Machine-learning estimates, not calculations

polar orthorhombic HfO2 (Pca21, #29), Br_O–O_i pair by ML-predicted HSE (remark: shallow levels aren't counted) → transition level above valence band (+4/+3) 0.45 eV